About these data: all values are estimated by a machine-learned model of the named method and are neither calculated nor measured. Some random noise has been added.

The ML-estimated HSE06 defect-defect binding energy for an empty Mo lattice site as a nearest neighbour of lithium at a site normally held by Mo in 1L-MoS₂ (remark: all defects neutral) is 0.73 eV.
For a defect pair of substitutional Se on the O site and an interstitial H atom in tetragonal strontium titanate, the ML-estimated HSE06 pairing energy (neutral pair from neutral constituents, positive = bound) is about 0.72 eV.
The ML-estimated r²SCAN prediction for the segregation energy (minimum dopant energy over interface sites minus its energy within the semiconductor) of sulfur on a host lattice site at the Nb/Si (110) interface (remark: an idealized interface) is about -2.6 eV.
In ML-estimated HSE06, the pairing energy (energy released on pairing) for neutral pair from neutral constituents associated with a complex of As incorporated on the W sublattice and a Ta interstitial in 2H-WSe$_{2}$ (P6$_{3}$/mmc) is 3.61 eV.
We report the ML-estimated HSE06 pairing energy (isolated neutral defects minus neutral pair, positive if bound) for a defect pair in 1L-MoSe₂ with iron substituting for Mo next to substitutional platinum on the Mo site as 1.67 eV.
Using ML-estimated r²SCAN, we find that the work of separation (relaxed separated slabs minus the joined interface, per unit area, with the impurity on its preferred side) for Mo-terminated MoB₂ (0001) covered first with an amount of chromium equivalent to 2.00 ML and then with Bi (0001) (remark: not checked against measurements) is 2.4 J/m².
The ML-estimated r²SCAN number for the segregation energy per atom (most stable interface position minus a position inside the semiconductor) of an interstitial silver atom where Zr₅Ge₃ meets Ge (111) (remark: an idealized interface) is about -1.4 eV.
ML-estimated r²SCAN puts the segregation energy (energy change on moving the dopant from inside the semiconductor to its most stable interface site) for one nitrogen atom in an interstitial position at the ReSi/Si (111) interface (remark: an idealized interface) at -1.0 eV.
Within ML-estimated HSE06, the binding energy (positive if they attract) (between neutral defects) for a boron interstitial complexed with a nickel-for-zirconium substitution in monoclinic zirconium oxide (P21/c, No. 14) comes to about 6.97 eV.
